Estimated by a model fitted to DFT

ML-estimated r2SCAN+rVV10 predicts that Pt3Sn(111) on V-ended V3Si(111) (A15 structure) (remark: this method has passed no lab check, and failed one on pairs that react) has a work of separation of 4.2 J/m².

ML-estimated r2SCAN+rVV10 predicts that cubic iridium (111) covered by orthorhombic iridium monosilicide (011) has a work of separation of 3.8 J/m².

ML-estimated r2SCAN+rVV10 predicts that Pnma Cr3C2(001) on P21/m ZrSe3(001) (remark: this method failed a lab check: work of separation) has a work of separation of 2.1 J/m².

ML-estimated r2SCAN+rVV10 predicts that tetragonal zinc diphosphide (001) covered by tetragonal AlInP$_{2}$ (001) [zincblende (100)] has a work of separation of 0.8 J/m².

ML-estimated r2SCAN+rVV10 predicts that monoclinic tantalum oxynitride (100) covered by cubic TmMg (100) (remark: this method failed a lab check: work of separation) has a work of separation of 3.2 J/m².

ML-estimated r2SCAN+rVV10 predicts that cubic ruthenium aluminide (110) covered by hexagonal yttrium disilicide (11-20) has a work of separation of 3.4 J/m².

ML-estimated r2SCAN+rVV10 gives R-3m Sb2Te3(0001) on P63/mmc LaSeF(0001) a work of separation of 0.4 J/m².

ML-estimated r2SCAN+rVV10 predicts that cubic LaNi$_{2}$ (111) covered by cubic YAg (111) has a work of separation of 2.7 J/m².